Output of a DFT surrogate for materials that may not exist (not simulated directly):

an ML model of a dielectric-dependent hybrid with spin–orbit coupling gives the junction between silver niobate and CaHfₓSn₁₋ₓO₃ (x = 0.25), strained to BaTiO₃ (001) (remark: this method failed a lab check) a conduction band offset Ec(CaHf₀.₂₅Sn₀.₇₅O₃) − Ec(AgNbO₃) of 1.8 eV.
ML-optB86b-vdW gives Fe₅Pd₇Se₈ (Pm) a predicted bandgap energy of 0.0 eV.
ML-r2SCAN with HSE06's shift gives melt-quenched amorphous HfO₂-Al₂O₃-GeO₂-B₂O₃ (molar ratio 42.6:16.1:28.4:12.9) (remark: a learned potential made the glass; this method failed a lab check) a predicted Eg (Tauc) of 5.5 eV.
ML-r2SCAN meta-GGA predicts that a (331)-oriented Y₁₆Rh₁₅Si surface (Fm3̄m) has a surface energy γ of 1.4 J/m2.
ML-r2SCAN on a learned potential's paths gives migration of the O vacancy in copper niobate (CuNb₂O₆) (C2/c) (ion charge: -2, path: the easiest) an activation barrier for hopping of 0.7 eV.
ML-r2SCAN+rVV10 gives CsGe (I4₁/acd) a K0 of 16 GPa.
ML-r2SCAN+rVV10 predicts that Sb and Se on each other's sites in Sb₈Se₉ (R3̄m) (charge: 0) has an E_f (close antisite pair) of 0.4 eV.
ML-r2SCAN with HSE06 band edges gives Ge on N's site in GaAl3N4 (P-43m) (remark: further charges may be stable) a charge-state transition level (0/-1) referenced to the VBM of 3.1 eV.